Read every value below as a machine-learned estimate of what the stated method would give, not as a calculation or measurement. Some random noise has been added.

The ML-HSE06 number for the neutral-state binding energy of a single Cu interstitial and S substituting for N in adjacent positions in the cubic BN lattice is 1.15 eV.
Evaluating the defect binding energy (pair and separate parts all uncharged, positive means bound) for a pair of adjacent defects in SnO comprising interstitial Cl and the Cr_i defect with ML-HSE06 gives about -0.1 eV.
The ML-HSE06 number for the binding energy (cost of moving the two defects far apart, all species neutral) of the nearest-neighbour configuration of a single Cl interstitial and Ni substituting for Zn in ZnS (F-43m) is 3.4 eV.
At the ML-HSE06 level, the association energy (energy released on pairing, with all species neutral) for Mo substituting for Cu immediately neighbouring one Cl atom in place of a host O atom in Cu2O is 1.0 eV.
ML-HSE06 | the 1NN complex of an extra Al atom between lattice sites with W substituting for Cu in Cu2O | binding energy (energy released when two neutral defects form a neutral pair) | about 2.12 eV
The ML-HSE06 prediction for the pair binding energy (energy of the isolated neutral defects minus that of the neutral pair) of Pt substituting for In adjacent to an extra Hf atom between lattice sites in InP (F-43m) is about 1.9 eV.
Based on ML-HSE06, the binding energy for a vacancy left by a missing P atom paired with substitutional Sc on the Ga site at nearest-neighbour distance in zinc-blende GaP (remark: all defects neutral) is estimated at about 1.2 eV.
